Output of a DFT surrogate for possibly hypothetical materials (not simulated directly).

Q: What does ML-HSE06 hybrid DFT give for Cr on Si's site in SiC (space group P-6) (remark: further charges may be stable)?
A: The transition level above valence band (+1/0) is 0.2 eV.

Q: What does ML-HSE06 hybrid DFT give for Al replacing Zn (AlZn) in rhombohedral cadmium zinc selenide (CdZn4Se5) (space group R3m, rhombohedral) (remark: further charges may be stable)?
A: The transition level above valence band (+1/0) is 1.9 eV.

Task: estimate the ML-DD-RSH-CAM result for Zr replacing Lu (ZrLu) in rhombohedral thallium lutetium telluride (TlLuTe2) (space group R-3m, rhombohedral) (remark: further charges may be stable).
Answer: transition level above valence band (+1/0) 0.2 eV

Task: estimate the ML-HSE06 hybrid DFT result for an O vacancy defect (VO) in monoclinic barium calcium oxide (BaCa4O5) (space group C2/m, monoclinic) (remark: further charges may be stable).
Answer: transition level above valence band (+1/0) 3.9 eV